Approximate values from a learned model for materials that may not exist:

At the ML-r2SCAN level, a Ti₃Ni electrode on a-ZrO₂ (remark: a learned potential made the glass) shows an ideal work of separation with unrelaxed surfaces of 4.27 J/m².